formula, space group, system, theory, remark, result
Si₀.₆₄Mg₀.₃₆O₁.₆₄ glass, -, -, ML-r²SCAN, a learned potential made the glass, predicted band gap including tail states 4.35 eV
intermetallic CaSc₅Pt₆(0 1 0) surface, Cmmm, -, ML-r²SCAN, -, electron work function 3.27 eV
KNd(SO₄)₂, P1̄, F-for-O substitution, ML-r2SCAN with HSE06 band edges, further charges may be stable; 4f levels left out, (+/0) defect level above the top of the valence band 3.47 eV
magnesium beryllium cadmium telluride Mg₂BeCd₄Te₇, Imm2, -, ML-r²SCAN, -, E_f -0.67 eV atom⁻¹
amorphous Sn63Al17Zr15Ga5 oxide, -, -, ML-r2SCAN+rVV10, a learned potential made the glass, Young's modulus (Y) 136 GPa
SrCa(CO3)2, C2/c, -, ML-r²SCAN, -, electron effective mass 1.46 m₀
sodium molybdenum oxide Na₃MoO₅, P4/nmm, "pair of Na_Mo and Mo_Na antisite defects, charge: 0", ML-r²SCAN, -, formation energy of a close antisite pair 4.35 eV
"R-3m RbHoSe2(0001) on P3221 SiO2(01-11), fit 2", -, -, ML-r2SCAN+rVV10, this method failed a lab check, interface separation energy 0.29 J/m2
NbC (100)/ML GaTe, -, -, ML-r2SCAN+rVV10 with HSE06 band edges, this method failed a lab check, electron Schottky barrier 0.30 eV
Zn₂Si₃O₈(1 1 0) surface, P4₃32, -, ML-r²SCAN, -, ionisation energy 7.29 eV
Rh (111)/Mo₂C (111) interface, -, -, ML-r2SCAN+rVV10, this method failed a lab check, work of interfacial separation per unit area 4.26 J/m2
Se₀.₅Ce₀.₂₃Te₀.₁₉Si₀.₀₈ glass, -, -, ML-r2SCAN+D3, a learned potential made the glass, formation energy -0.95 eV atom⁻¹
C₁₃H₁₁Cl₃O₇, P2₁, -, ML-r2SCAN+rVV10, -, hole effective mass mh* 12.1 m₀
"gallium indium tin oxide glass (In/(Ga+In+Sn) = 0.26, Sn/(Ga+In+Sn) = 0.22)", -, -, ML-r²SCAN, a learned potential made the glass, low-frequency dielectric constant 13.6
ordered Ba₁.₅Sr₁.₅TbRhO₆, R3̄c, -, ML-r²SCAN, -, static εr 16.8
amorphous Al0.8Ga0.2O1.29N0.14 on GaN, -, -, ML-r2SCAN with hybrid band edges, a learned potential made the glass; this method failed a lab check, CBO (Al₀.₈Ga₀.₂O₁.₂₉N₀.₁₄ relative to GaN) 1.82 eV
GaAs/Si0.34375Ge0.65625 on GaAs(110), -, -, ML-HSE06 with spin–orbit coupling, this method failed a lab check, CBO (Si₀.₃₄₃₇₅Ge₀.₆₅₆₂₅ relative to GaAs) -0.06 eV
amorphous Te56Si33Al11 oxide, -, -, ML-r2SCAN+rVV10, a learned potential made the glass, density (d) 4.34 g/cm³
IrSi on amorphous SiO2, -, -, ML-r²SCAN, a learned potential made the glass, W_sep (unrelaxed) 0.57 J/m2
orthorhombic Ca₃SiO (110)/orthorhombic Bi₂S₃ (100), -, -, ML-r2SCAN+rVV10 with HSE06 band edges, -, VBO (Ca₃SiO relative to Bi₂S₃) 2.06 eV
amorphous Zr₀.₂Ti₀.₈O₂/Si, -, -, ML-r2SCAN with hybrid band edges, a learned potential made the glass; this method failed a lab check, CBO (Ti₀.₈Zr₀.₂O₂ relative to Si) 0.18 eV
barium zirconium oxide Ba₃ZrO₅, P4/ncc, -, ML-r²SCAN, -, high-frequency dielectric constant ε∞ (r2SCAN) 3.79
Mg3VTe4Rh7, Cm, -, ML-PBEsol, -, E_f -0.42 eV atom⁻¹
AlC₆Mo₅, Cmmm, -, ML-r²SCAN, -, bulk modulus B 328 GPa